# Approximate values from a learned model

crystal; symmetry; functional; remark; result
tetragonal Cr29N31; P4/mmm, No. 123; ML-r2SCAN meta-GGA; -; heat of formation -0.70 eV/atom
BeTe (001)/TiCr2 interface; -; ML-r2SCAN with HSE06 band edges; this method failed a lab check; n-type Schottky barrier 1.81 eV
rhombohedral Al2Mg3Se6; R3, No. 146; ML-r2SCAN+rVV10; -; me* 0.252 m_e
Ta2CoGeO7; P2/m; ML-r2SCAN meta-GGA; -; high-frequency dielectric constant ε∞ (r2SCAN) 5.51
triclinic Bi5Ge3La6Sc3Y2; P1, No. 1; ML-r2SCAN meta-GGA; -; estimated VBM–CBM gap 0.00 eV
tetragonal Ag7Ba2Mg; P-4m2, No. 115; ML-r2SCAN meta-GGA; -; modulus of elasticity in shear 12.8 GPa
P-3m1 CaI2(0001) on Pnma GdAlO3(110); -; ML-r2SCAN+rVV10; this method failed a lab check; ideal work of separation 0.28 J m⁻²
Pd (100)/monolayer BiOBr contact; -; ML-r2SCAN+rVV10; -; unrelaxed interfacial cleavage energy 0.80 J m⁻²